About these data: all values are estimated by a machine-learned model of the named method and are neither calculated nor measured. Some random noise has been added.

Next is one F atom in an interstitial position and H at a site normally held by P on neighbouring sites in zinc-blende GaP, where surrogate HSE06 puts the pair binding strength (energy by which the neutral pair lies below its separate neutral constituents) at 2.9 eV.
Density functional theory with surrogate HSE06 puts the pairwise binding energy for Ba on the Sn sublattice next to the Fe interstitial in SnO (remark: all defects neutral) at 0.9 eV.
At the surrogate HSE06 level, the pairwise binding energy for bixbyite Y2O3 with Sc substituting for Y sitting right next to Fe occupying one Y site (remark: all defects neutral) is about 0.58 eV.
Within the surrogate HSE06 approximation, the binding energy (neutral pair relative to its separate neutral parts, positive if bound) for a pair of adjacent defects in monolayer WSe2 comprising a single N adatom and one Mn atom in place of a host W atom takes the value 0.4 eV.
Result for monoclinic ZrO2 with the N_O substitutional defect sitting right next to Hf at a site normally held by Zr (remark: all defects neutral), surrogate HSE06 level, pair binding energy: about 0.10 eV.
Property: defect-pair binding energy; system: a vacancy on the B sublattice and the Co_B substitutional defect in adjacent positions in the BN (F-43m) lattice (remark: all defects neutral); surrogate HSE06 value: about 2.2 eV.
Our surrogate HSE06 estimate of the binding energy (neutral pair relative to its separate neutral parts, positive if bound) for an extra Li atom between lattice sites immediately neighbouring substitutional As on the Si site in SiC (P63mc) is 0.71 eV.
Estimated defect-pair binding energy for one Nb atom adsorbed on the sheet in the first coordination shell of one Ru atom in place of a host W atom in monolayer WSe2 (remark: all defects neutral) (surrogate HSE06): 2.7 eV.
The predicted pair binding energy (energy of the isolated neutral defects minus that of the neutral pair) for the nearest-neighbour configuration of a single Sc vacancy and an interstitial Ni atom in bixbyite Sc2O3, using surrogate HSE06, is 8.19 eV.
The surrogate HSE06 data give the pairing energy (isolated neutral defects minus neutral pair, positive if bound) for the 1NN complex of Ca occupying one Sr site with one Pt atom in an interstitial position in SrTiO3 (I4/mcm) as 1.4 eV.
Surrogate HSE06 puts the binding energy (cost of moving the two defects far apart, all species neutral) for bulk 2H-WSe2 containing Ta at a site normally held by W and one Ta atom in place of a host W atom as nearest neighbours at 0.6 eV.
The surrogate HSE06 prediction for the neutral-pair binding energy of Sn occupying one W site adjacent to one Mo atom in an interstitial position in bulk 2H-WS2 is about 1.8 eV.
Going by surrogate HSE06, the neutral-state binding energy for the Pd interstitial directly beside an extra Mo atom between lattice sites in bulk 2H-WSe2 should be about 1.72 eV.
For HfO2 (P21/c) containing Bi substituting for O and a single C interstitial as nearest neighbours, the surrogate HSE06 association energy (energy released on pairing, with all species neutral) is about 1.5 eV.
